Formula, Theory, Remark, Hole barrier [eV]
Pm-3m RuAl(100) on Cmcm InVO4(010), ML-r²SCAN+rVV10 with HSE06 band edges, this method failed a lab check, 3.33
"CsCl-type YAg(110) on tetragonal tin dioxide (110), coincidence cell 2", ML-r²SCAN+rVV10 with HSE06 band edges, this method failed a lab check, 3.36
P63/mmc PtSn(10-11) on Pnma LaAsTe(001), ML-r²SCAN+rVV10 with HSE06 band edges, this method failed a lab check, 0.32
fcc copper(111) on cubic potassium oxide (111), ML-r²SCAN+rVV10 with HSE06 band edges, this method failed a lab check, 0.68
orthorhombic SrSn(010) on trigonal SrMg2As2(10-11), ML-r²SCAN+rVV10 with HSE06 band edges, this method failed a lab check, 1.49
tetragonal Ti5Te4(110) on rhombohedral copper indium oxide (11-20), ML-r²SCAN+rVV10 with HSE06 band edges, this method failed a lab check, 1.62
cubic ScPt(110) on cubic barium stannate (100), ML-r²SCAN+rVV10 with HSE06 band edges, this method failed a lab check, 3.25
rhombohedral PdCoO2(01-15) on rhombohedral RbLaS2(0001), ML-r²SCAN+rVV10 with HSE06 band edges, this method failed a lab check, 0.43
Fm-3m Al(100) on Pmn21 Cu2HgSiS4(010), ML-r²SCAN+rVV10 with HSE06 band edges, this method failed a lab check, 1.29
"B2 TbZn(110) on titanium dioxide (110) [P42/mnm], coincidence cell 2", ML-r²SCAN+rVV10 with HSE06 band edges, this method failed a lab check; 4f levels left out, 3.02
face-centered cubic palladium(100) on B1 holmium nitride (100), ML-r²SCAN+rVV10 with HSE06 band edges, this method failed a lab check; 4f levels left out, 0.65
"Fm-3m Au(111) on R-3c IrF3(10-14), fit 2", ML-r²SCAN+rVV10 with HSE06 band edges, this method failed a lab check, 0.82
monoclinic tantalum trisulfide (10-1) on spinel magnesium scandium sulfide (100), ML-r²SCAN+rVV10 with HSE06 band edges, this method failed a lab check, 2.02
P63/mmc Zr3Al3C5(0001) on I4/mmm Bi2O2Te(101), ML-r²SCAN+rVV10 with HSE06 band edges, this method failed a lab check, 0.81
monoclinic Ni3Sn4(100) on cubic cesium lead fluoride (100), ML-r²SCAN+rVV10 with HSE06 band edges, this method failed a lab check, 1.29
D8m pentatungsten trisilicide (110) on monoclinic bismuth oxide (010), ML-r²SCAN+rVV10 with HSE06 band edges, this method failed a lab check, 2.13